Machine-learning estimates, not calculations

Calculations on interstitial Pd atoms in charge state +1 in silicon with estimated HSE06 yield an energy barrier for diffusion (excluding formation) of 0.29 eV.
With ML-estimated r2SCAN, we obtain for Ge in interstitial configuration with charge 0 in rhombohedral LiTaO3 a migration barrier of 0.77 eV.
Calculations on a nearest-neighbor pair of P replacing an Al atom and N on the O site in rhombohedral LaAlO3 with estimated HSE06 yield a binding energy with pair and constituents neutral of 2.87 eV.
With ML-estimated HSE06, we obtain for La on Ga's site next to interstitial Be in ZB GaAs (remark: shallow levels aren't counted) a transition level above valence band (+2/0) of 1.05 eV.
Calculations on the Ga_O-In_Al complex in theta-Al2O3 with estimated HSE06 yield a binding energy of the complex formed via Ga_O(+5) + In_Al(0) → Ga_O–In_Al(+5) of 0.25 eV.
With estimated HSE06, we obtain for F on N's site next to interstitial Cu in wurtzite GaN a charge-conserving binding energy for F_N(+2) + Cu_i(+1) → F_N–Cu_i(+3) of -0.84 eV.
Calculations on Hf substituting for Si paired with a Be_i interstitial in β-Si3N4 with estimated HSE06 (remark: shallow levels aren't counted) yield a transition level above valence band (-1/-2) of 4.88 eV.
Calculations on Hf on the Be site paired with a Be vacancy carrying total charge 0 in wurtzite BeO with ML-r2SCAN yield a hopping barrier for long-range diffusion of 2.45 eV.
With estimated HSE06, we obtain for substitutional B on the Hf site paired with the W_Zr substitutional defect at nearest-neighbour distance in Hf0.5Zr0.5O2 in hafnia's polar orthorhombic form, with Hf and Zr in alternate (001) planes a fixed-charge binding energy for B_Hf(0) + W_Zr(+2) → B_Hf–W_Zr(+2) of 0.62 eV.
With ML-estimated HSE06, we obtain for Fe substituting for Ge as a nearest neighbour of the O monovacancy in rutile GeO2 an association energy for Fe_Ge(-1) + v_O(+1) → Fe_Ge–v_O(0) of 1.1 eV.
Calculations on the Te_O-O_i complex in β-Ga2O3 with estimated HSE06 (remark: shallow levels aren't counted) yield a CBM-referenced depth of ε(+3/+2) of 3.23 eV.
With ML-HSE06, we obtain for a Zn atom occupying a B site beside a C_B substitution in BN (space group F-43m) a binding energy with the Fermi level at the conduction band's bottom of 0.17 eV.
With surrogate HSE06, we obtain for a single O interstitial with Sn at a site normally held by Si as its nearest neighbour in 3C-SiC (space group F-43m) a fixed-charge binding energy for Sn_Si(0) + O_i(+1) → Sn_Si–O_i(+1) of -0.21 eV.
With ML-HSE06, we obtain for a nearest-neighbor pair of Hf at a La site and C on the La site in hexagonal La2O3 (space group P-3m1) a binding energy with pair and constituents neutral of 2.34 eV.
With ML-estimated HSE06, we obtain for the 1NN complex of C at an interstitial site with a single In atom replacing Cd in zinc-blende CdTe a pair binding energy (In_Cd(+1) + C_i(0) → In_Cd–C_i(+1)) of 0.24 eV.
With ML-HSE06, we obtain for Ag substituting for Mo adjacent to Ge occupying one Mo site in molybdenite (MoS2) (space group P63/mmc) a binding energy for Ag_Mo(-1) + Ge_Mo(-2) → Ag_Mo–Ge_Mo(-3) of -0.22 eV.